Machine-learning estimates, not calculations

ML-r2SCAN+rVV10 predicts that Zr(10-11) deposited on Os(10-11) has an interfacial work of separation of 5.55 J/m².

ML-r2SCAN+rVV10 gives Ag(111) deposited on Mo3Ge(100) an interfacial work of separation of 2.47 J/m².

ML-r2SCAN+rVV10 gives Ni2Ge(100) deposited on V3Ge(100) an interfacial work of separation of 3.66 J/m².

ML-r2SCAN+rVV10 predicts that P4/nmm TaMoN(001) on I4/mmm In(101) has an interfacial work of separation of 1.27 J/m².

ML-r2SCAN+rVV10 predicts that Ti(0001) deposited on orthorhombic perovskite-type SrSnO3(001) (remark: this method failed a lab check: a work of adhesion's change between two substrates) has an interfacial work of separation of 4.95 J/m².

ML-r2SCAN+rVV10 predicts that Pd3Sn(110) deposited on ScSi(111) has an interfacial work of separation of 3.22 J/m².

ML-r2SCAN+rVV10 gives ScB2(10-11) deposited on GdGaO3(100) (remark: this method failed a lab check: work of separation) an interfacial work of separation of 2.11 J/m².

ML-r2SCAN+rVV10 predicts that Y2C(0001) deposited on Sc2C(0001) has an interfacial work of separation of 1.98 J/m².

ML-r2SCAN+rVV10 gives SiTe2(10-10) deposited on RbYS2(10-14) (remark: this method failed a lab check: work of separation) an interfacial work of separation of 0.3 J/m².

ML-r2SCAN+rVV10 gives Ti(10-11) deposited on bcc W(111) an interfacial work of separation of 5.61 J/m².

ML-r2SCAN+rVV10 gives TmMg(110) deposited on GaSe(0001) [P63/mmc] (remark: this method failed a lab check: work of separation) an interfacial work of separation of 1.15 J/m².

ML-r2SCAN+rVV10 gives SrBr2(001) deposited on BaHfN2(001) an interfacial work of separation of 0.31 J/m².

ML-r2SCAN+rVV10 predicts that TaNi3(010) deposited on WC(10-10) has an interfacial work of separation of 4.88 J/m².

ML-r2SCAN+rVV10 predicts that I4/mmm NbGa3(101) on Fm-3m Ni(111) has an interfacial work of separation of 3.59 J/m².

ML-r2SCAN+rVV10 predicts that tetragonal MoO2(100) deposited on Hf3Ge2(110) has an interfacial work of separation of 3.8 J/m².

ML-r2SCAN+rVV10 predicts that Pnma PtGe(001) on Pna21 MgGeN2(010) (remark: this method failed a lab check: work of separation) has an interfacial work of separation of 2.15 J/m².